Estimates only: a machine-learned model predicted what each named method would give, and no value below is a calculation or measurement. Some random noise has been added.

For interstitial Cu next to interstitial Zn in CaF2 (Fm-3m), the binding energy E_b (energy cost of separating the pair) for neutral pair from neutral constituents at the ML-HSE06 level of theory is -0.3 eV.
The binding energy (positive if they attract) (between neutral defects) for the complex formed by a tungsten interstitial and the germanium vacancy in zinc-blende SiGe (an ordered alloy), according to ML-HSE06, is about 2.60 eV.
ML-r2SCAN+rVV10 interfacial work of separation (both surfaces relaxed, impurity retained by the one that binds it more strongly) for molybdenum(110) on TaN-terminated ε-Fe2N-structured ditantalum nitride (112̄1) with an amount of boron equivalent to 0.69 ML between them (remark: this method has passed no lab check, and failed one on pairs that react): 5.1 J/m^2.
According to ML-HSE06, the binding energy (positive if they attract) (between neutral defects) for a defect pair of interstitial vanadium and interstitial sulfur in tetragonal tin monoxide equals -0.40 eV.
Question: For the first-neighbour pair formed by one barium atom in place of a host W atom and one fluorine atom adsorbed on the sheet in 1L-WSe₂, what is the pairing energy (isolated neutral defects minus neutral pair, positive if bound) in ML-HSE06? Answer: about 1.4 eV.
Within ML-HSE06, the binding energy (positive if they attract) (between neutral defects) for an antimony–hydrogen defect pair (Sb_O–Hᵢ) in cuprite (dicopper oxide) comes to 1.3 eV.
The dopant segregation energy (best interface site relative to the semiconductor interior, negative if the interface is preferred) that ML-r2SCAN assigns to substitutional phosphorus at the plane of contact between Pd₅In₃ and silicon(111) (remark: an idealized interface) is -0.75 eV.
